Hg2TeW2S5 (P-1); ML-HSE06+D3; formation energy: -0.48 eV per atom
crystalline Nb3ScC4 on amorphous HfO2 with 4.5 O/nm² between them; ML-r2SCAN meta-GGA (remark: a learned potential made the glass; this method failed a lab check); effective work function: 3.75 eV
cubic LuMg(110)/tetragonal CdAs2(110) interface; ML-r2SCAN+rVV10 with HSE06 band edges (remark: this method failed a lab check); electron barrier: 0.04 eV
a-Ge-Se-Sb (30 at.% Se and 21 at.% Sb, balance Ge); ML-r2SCAN meta-GGA (remark: a learned potential made the glass); static dielectric constant: 25.8
SrZn(CO3)2 (R-3), (10-14) surface; ML-r2SCAN meta-GGA; ionization potential: 6.18 eV
Ga2InAs3 (Cc, monoclinic); ML-r2SCAN meta-GGA; mean lattice thermal conductivity with one isotope of each element at 300 K by the Boltzmann equation in r2SCAN: 17.4 W/(m K)
Mo2Mg3O9 (C2/c, monoclinic); ML-HSE06 hybrid DFT (remark: without LO-TO splitting); highest zone-center phonon frequency: 1013 cm⁻¹
BaRb2I2Cl2 (I4/mmm, tetragonal); ML-HSE06 hybrid DFT; estimated band gap: 5.04 eV
La6SiTe5 (C2/m); ML-r2SCAN+rVV10; estimated band gap: 0.00 eV
Pb0.5Sr0.5HfO3/Ca0.5Ba0.5HfO3 on BaSn0.5Ge0.5O3(001); an ML model of a dielectric-dependent hybrid+SOC (remark: this method failed a lab check); hole barrier from the first layer into the second: 1.29 eV
Cu3Cr4Te8 (Imm2), Cr migration by the interstitial mechanism, path: the easiest; ML-r2SCAN on a learned potential's paths; migration barrier: 0.74 eV
Ba5Sr5H32Ru6 (R3m, rhombohedral); ML-HSE06 hybrid DFT; estimated band gap: 2.91 eV